Estimates for ideal, clean interfaces

| formula | theory | remark | ideal work of separation [J/m2] |
|---|---|---|---|
| AuSn(0001) [P6₃/mmc] grown on Pd₂Si(0001) [P-62m] | surrogate r2SCAN+rVV10 | - | 2.4 |
| Tl(0001) [P6₃/mmc] grown on NaHoS₂(0001) [R-3m] | surrogate r2SCAN+rVV10 | this method failed a lab check: work of separation | 0.48 |
| LuMg(111) [Pm-3m] grown on TmOI(001) [P4/nmm] | surrogate r2SCAN+rVV10 | this method failed a lab check: work of separation | 0.87 |
| Ti₃Al(0001) [P6₃/mmc] grown on RbAgO(101) [I4/mmm] | surrogate r2SCAN+rVV10 | this method failed a lab check: work of separation | 0.75 |
| Na(110) deposited on ReB₂(10−10) (rhenium diboride structure) | surrogate r2SCAN+rVV10 | this method has passed no lab check, and failed one on pairs that react | 1.99 |
| Nb₃B₄(001) [Immm] grown on IrO₂(110) [P4₂/mnm] | surrogate r2SCAN+rVV10 | - | 5.02 |
| Nb₃B₄(001) [Immm] grown on Gd₂BiO₂(103) [I4/mmm] | surrogate r2SCAN+rVV10 | - | 2.54 |
| Fm-3m Ir(110) on I-42d ZnGeAs2(110) | surrogate r2SCAN+rVV10 | this method failed a lab check: work of separation | 3.69 |
| PtSn(10-10) [P6₃/mmc] grown on P(010) [Cmce] | surrogate r2SCAN+rVV10 | this method failed a lab check: work of separation | 0.55 |
| K₂UO₄(001) [I4/mmm] grown on CuSbS₂(001) [Pnma] | surrogate r2SCAN+rVV10 | - | 0.34 |
| Fm-3m Co(100) on Pnma NiGe(011) | surrogate r2SCAN+rVV10 | - | 3 |
| MnAl(001) [P4/mmm] grown on CoSi(100) [P2₁3] | surrogate r2SCAN+rVV10 | - | 3.9 |
| I4/mmm TiAl3(101) on R-3m PdCoO2(0001) | surrogate r2SCAN+rVV10 | - | 5.26 |
| CuTe(001) [Pmmn] grown on MnIr(112) [P4/mmm] | surrogate r2SCAN+rVV10 | - | 1.48 |
| TiGe₂(010) [Fddd] grown on Al₄CO₄(110) [Cmc2₁] | surrogate r2SCAN+rVV10 | this method failed a lab check: work of separation | 0.97 |
| ScSi(111) [Cmcm] grown on Nb(100) [Im-3m] | surrogate r2SCAN+rVV10 | - | 3.23 |
| MoO₂(100) [P4₂/mnm] grown on BaCu₄S₃(010) [Cmcm] | surrogate r2SCAN+rVV10 | this method failed a lab check: work of separation | 0.79 |
| AlInP₂(001) [P-4m2] [zincblende (100)] grown on CaMg₂Sb₂(0001) [P-3m1] | surrogate r2SCAN+rVV10 | - | 1.09 |
| P63/mmc Co(0001) on R-3m PtCoO2(11-20) | surrogate r2SCAN+rVV10 | - | 3.08 |
| ErAuSn(110) [F-43m] grown on MgF₂(110) [P4₂/mnm] | surrogate r2SCAN+rVV10 | - | 1.16 |
| HoMg(110) [Pm-3m] grown on SiO₂(10-10) [P3₂21] | surrogate r2SCAN+rVV10 | this method failed a lab check: work of separation | 3.4 |
| TaN(10-10) [P-6m2] grown on K₂PtS₂(011) [Immm] | surrogate r2SCAN+rVV10 | this method failed a lab check: work of separation | 0.56 |
| ScPd₃(110) [Pm-3m] grown on MgAg(100) [Pm-3m] | surrogate r2SCAN+rVV10 | - | 3.1 |
| ThSe(100) [Fm-3m] grown on MoB₂(10-11) [R-3m] | surrogate r2SCAN+rVV10 | - | 3.06 |
| YGe₃(010) [Cmcm] grown on CsN₃(100) [I4/mcm] | surrogate r2SCAN+rVV10 | this method failed a lab check: work of separation | 0.97 |
| Y₂BiO₂(101) [I4/mmm] grown on Pt₂Si(101) [I4/mmm] | surrogate r2SCAN+rVV10 | - | 1.47 |
| Ho(0001) [P6₃/mmc] grown on MnAs(10-10) [P6₃/mmc] | surrogate r2SCAN+rVV10 | - | 2.88 |
| CoAl(110) [Pm-3m] grown on DyCl₃(001) [Cmcm] | surrogate r2SCAN+rVV10 | this method failed a lab check: work of separation | 0.56 |
| P63/mmc Pt2B(0001) on F-43m AlSb(111)B | surrogate r2SCAN+rVV10 | this method failed a lab check: work of separation | 2.53 |
| Pm-3m MgAu(111) on Fm-3m LaMg3(111) | surrogate r2SCAN+rVV10 | - | 2.53 |
| R-3m Bi4Se3(0001) on Cmc21 Ag5SbS4(110) | surrogate r2SCAN+rVV10 | this method failed a lab check: work of separation | 0.38 |
| P41212 SiO2(001) on Pa-3 MgTe2(100) | surrogate r2SCAN+rVV10 | - | 1.66 |